Estimates for ideal, clean interfaces

formula & functional & remark & work per unit area to separate the interface into two free surfaces [J m⁻²] \\
\hline
film of Cu(100) (Fm$\bar{3}$m) on SrS$_2$(100) (I4/mcm) & surrogate r²SCAN+rVV10 & this method failed a lab check: work of separation & 1.5 \\
film of LaSe(100) (Fm$\bar{3}$m) on CdSiAs$_2$(101) (I$\bar{4}$2d) & surrogate r²SCAN+rVV10 & this method failed a lab check: work of separation & 1 \\